Co(0001) bonded to paratellurite-structured TeO2(101) was studied in ML-r2SCAN+rVV10 (remark: this method failed a lab check), where its W_sep equals 1.2 J/m2.

Within ML-r2SCAN+rVV10 with HSE06 band edges, the hexagonal PtSb(10-10)/tetragonal Si3Ge(112) [diamond structure (110)] interface (remark: this method failed a lab check) is found to have a φBn of 0.6 eV.